amorphous Zr45Se39Si16 oxide by ML-r2SCAN+rVV10 (remark: a learned potential made the glass) → energy of formation ΔE_f -2.5 eV/atom